Surrogate-model predictions

compound, space group, case, functional, remark, result
monoclinic ZrO2, P21/c, P on Zr's site next to Te on O's site, estimated HSE, shallow levels aren't counted, trap level E_t − E_v (1−/3−) 4.85 eV
rutile (titanium dioxide), -, P on the Ti site adjacent to a F interstitial defect, ML-HSE, shallow levels aren't counted, trap level E_t − E_v (1+/0) 0.65 eV
hexagonal boron nitride, -, C on the B site adjacent to Si on the B site, estimated HSE, -, binding energy E_b for Fermi energy at mid-gap (isolated defects minus complex) -0.37 eV
zinc-blende indium phosphide, -, Hf on the In site adjacent to a P vacancy, ML-predicted HSE, -, binding energy E_b for neutral defects (isolated defects minus complex) 0.84 eV
3C-SiC, F-43m, S on C's site next to Te on C's site, ML-HSE, -, binding energy E_b for S_C[2+] + Te_C[2+] + 2 e⁻ -> (S_C–Te_C)[2+] (isolated defects minus complex) -0.97 eV
zinc-blende GaAs, F-43m, C on Ga's site next to Nb on Ga's site, ML-HSE, shallow levels aren't counted, trap level E_t − E_v (3+/2+) 0.13 eV
indium(III) oxide, Ia3̄, "diffusion of the I_O-V_O complex, bixbyite, triply positive", surrogate r²SCAN, -, migration barrier 2.48 eV
monoclinic hafnia, P2₁/c, Cu on the Hf site adjacent to Sc on the Hf site, ML-estimated HSE, -, binding energy E_b for Cu_Hf[1+] + Sc_Hf[1−] -> (Cu_Hf–Sc_Hf)[0] (isolated defects minus complex) 0.79 eV
quartz-type germania, -, F on the O site adjacent to a Li interstitial defect, estimated HSE, -, binding energy E_b for Fermi energy at the conduction band edge (isolated defects minus complex) 0.62 eV
HfZrO4, Pc, "P on Hf's site next to a vacancy of Zr, an ordered alloy", ML-estimated HSE, -, binding energy E_b for P_Hf[1+] + V_Zr[1−] -> (P_Hf–V_Zr)[0] (isolated defects minus complex) 0.97 eV
zinc-blende SiGe, F4̄3m, "Sn on the Ge site adjacent to a Ge vacancy, ordered mixed crystal", surrogate HSE, shallow levels aren't counted, trap level E_t − E_v (1−/2−) 0.72 eV
zircon-type ZrSiO₄, -, Ti on the Si site adjacent to Ti on the Zr site, estimated HSE, -, binding energy E_b for Ti_Si[0] + Ti_Zr[0] -> (Ti_Si–Ti_Zr)[0] (isolated defects minus complex) 0.28 eV